Approximate values from a learned model for known or invented materials (not calculations)

| formula | symmetry | method | estimated band gap [eV] |
|---|---|---|---|
| Ti3Mn3V2GaSe10 | P-4m2 | ML-r2SCAN+rVV10 | 0.05 |
| La5Pt4 | C2/m | ML-DFT-r2SCAN | 0.00 |
| Be2Rh5Ga | Pbam | ML-DFT-r2SCAN | 0.00 |
| Cs2NaCeBr6 | P21/c | ML-r2SCAN+U | 2.18 |
| NbFAl | P4122 | ML-DFT-r2SCAN | 0.00 |
| Zn4Ta2O9 | P-3c1 | ML-r2SCANh | 4.57 |
| MgHg2Te3 | P3m1 | ML-r2SCAN+rVV10 | 0.22 |
| Ti4Ta2C3Ge3 | C2/c | ML-DFT-r2SCAN | 0.00 |
| Zn2Si9Pd12Rh | Pm | ML-DFT-r2SCAN | 0.00 |
| C8H12IN3 | P-1 | ML-DFT-r2SCAN | 3.45 |
| ordered IrBr0.5Cl2.5 | Cm | ML-DFT-r2SCAN | 1.66 |
| SrCa15Ge16O48 | Cm | ML-r2SCANh | 3.62 |
| Ga4Te3 | Pnnm | ML-DFT-r2SCAN | 0.40 |
| ScRh2 | Fd-3m | ML-r2SCAN+rVV10 | 0.00 |
| Cu9SiSn3C4 | P21/c | ML-DFT-r2SCAN | 0.00 |
| KPb15Se16 | P3m1 | ML-DFT-r2SCAN | 0.00 |